Output of a DFT surrogate for materials that may not exist (not simulated directly).

formula & theory & remark & cation coordination number (mean) \\
\hline
glassy B0.72Na0.28OxNy (N/(N+O) = 0.23) & ML-r2SCAN+rVV10 & a learned potential made the glass & 3.77 \\
amorphous Si57Hf25Al18 oxynitride with 50% N & ML-r2SCAN+rVV10 & a learned potential made the glass & 4.51 \\
amorphous Bi50Ta37Zr13 oxide & ML-r2SCAN+rVV10 & a learned potential made the glass & 5.78 \\
glassy Al0.55Hf0.33Te0.12O1.725 & ML-r2SCAN+rVV10 & a learned potential made the glass & 5.18 \\
glassy Nb0.5Sn0.26Hf0.24O2.25 & ML-r2SCAN+rVV10 & a learned potential made the glass & 5.86 \\
glassy Al0.75In0.25O1.5 & ML-r2SCAN+rVV10 & a learned potential made the glass & 4.82 \\
amorphous Sn73In14Al13 oxide & ML-r2SCAN+rVV10 & a learned potential made the glass & 5.74 \\
glassy Te0.51Si0.42Ti0.07O2 & ML-r2SCAN+rVV10 & a learned potential made the glass & 4.11 \\
amorphous Sn49Zn20Fe17Al14 oxide & ML-r2SCAN+rVV10 & a learned potential made the glass & 5.29 \\
glassy Sn0.93Si0.07O2 & ML-r2SCAN+rVV10 & a learned potential made the glass & 5.76 \\
amorphous Te63Ni32Si5 oxide & ML-r2SCAN+rVV10 & a learned potential made the glass & 4.26 \\
amorphous Si64Al36 oxynitride with 43% N & ML-r2SCAN+rVV10 & a learned potential made the glass & 4.10 \\